# Estimates from a network trained on simulations for real and hypothetical materials (not calculations)

When Cu3 Fe1 Li8 O16 Ti1 V3 in #5 is calculated with ML-r2SCAN+U and HSE06, the ε(0) is 24.4.
We ran ML-r2SCAN+rVV10 on C$_{9}$H$_{7}$Cl$_{2}$NO in #2 and found that its electron effective mass is 5.6 m0.
We ran ML-r2SCAN with HSE06 band edges on Sc on Tb's site in TbSF in P4/nmm (remark: further charges may be stable; 4f levels left out) and found that its (+1/0) donor level above the valence band is 0.01 eV.
We ran ML-r2SCAN+rVV10 on I1 Li1 Mg2 Sb1(112) in #8 and found that its specific surface energy is 0.38 J/m².
When melt-quenched amorphous Ta$_{2}$O$_{5}$–ZrO$_{2}$–BaO (25.8 mol% Ta$_{2}$O$_{5}$, 41.5 mol% ZrO$_{2}$, 32.7 mol% BaO) is calculated with ML-r2SCAN+rVV10 (remark: a learned potential made the glass), the E is 79 GPa.
We ran ML-DFT (r2SCAN) on Ni1 O8 Pa2 Pb1 in #65 and found that its hole effective mass m$_{p}$* is 1.86 m0.
When R-3m Bi2Te2Se(0001) on R-3 La4Ti3O12(0001) is calculated with ML-r2SCAN+rVV10 with HSE06 band edges, the VBM of the film relative to the substrate is 0.97 eV.
When the (331) surface of La2Lu2Sc3Nb2Zn3 in Cmm2 is calculated with ML-DFT (r2SCAN), the specific surface energy is 1.23 J/m².
When Ge4 Ru5 Si3 Y6(111) in #57 is calculated with ML-DFT (r2SCAN), the vacuum work function is 3.29 eV.
When a CdS/In$_{0.4375}$Al$_{0.375}$Ga$_{0.1875}$As heterostructure, (110) orientation, at the in-plane lattice constant of AlP$_{0.3125}$Sb$_{0.6875}$ is calculated with ML-HSE06 + spin-orbit coupling (remark: this method failed a lab check), the CBM of the second layer relative to the first layer is 0.24 eV.
We ran ML-DFT (r2SCAN) on melt-quenched amorphous Ge$_{6}$As$_{10}$Se$_{84}$ (at.%) (remark: a learned potential made the glass) and found that its total dielectric constant (electronic + ionic) is 8.7.
We ran ML-r2SCAN+U on Co1 F10 Mn4 in #166 and found that its electron effective mass is 5.5 m0.
When niobium interstitial migration in Bi1 Nb1 O4 in #119 (ion charge: 4, path: the easiest) is calculated with ML-r2SCAN on a learned potential's paths, the barrier height for migration is 1.57 eV.
When the (001) surface of ZnPtO2(OH)2 in P21/c is calculated with ML-r2SCAN+rVV10, the IP is 5.85 eV.
We ran ML-r2SCANh on Bi1 F16 Li1 Nb4 O4 in #5 and found that its ε(0) is 14.0.
We ran ML-r2SCAN+rVV10 on Br3 Cl2 H1 K6 in #12 and found that its electron effective mass is 0.85 m0.
We ran ML-r2SCAN+rVV10 with HSE06 band edges on a Ru(0001)/BeO(10$\bar{1}$0) stack and found that its Φ$_{Bn}$ is 5.49 eV.
We ran ML-DFT (r2SCAN) on amorphous SiO2/HfO2 with an oxide layer of 75% La and 25% Nd (remark: a learned potential made the glass; this method failed a lab check; the HfO2 is largely crystalline) and found that its shift in threshold voltage is -0.631 V.
We ran ML-hybrid DFT (HSE06) on Ba1 In1 Sn1 Sr1 in #38 and found that its estimated electronic band gap is 0.00 eV.
When Cu3 Ga2 Mg1 in #191 is calculated with ML-DFT (r2SCAN), the ω$_{p}$ is 6.41 eV.
We ran ML-DFT (r2SCAN) on B2 N1 Ta6 in #60 and found that its bulk modulus B$_{0}$ is 279 GPa.
When a neutral Ni vacancy in Y7Mn8Ni3Ge10 in P-1 (Ni-rich) is calculated with ML-r2SCAN+rVV10, the defect formation energy is 1.39 eV.
When Ca2Ta3N4Bi2 in P-3m1 is calculated with ML-DFT-PBEsol, the modulus of rigidity (G) is 41.6 GPa.
When Al8 F48 Mo7 Pt1 in #148 is calculated with ML-r2SCAN+U, the estimated electronic band gap is 2.76 eV.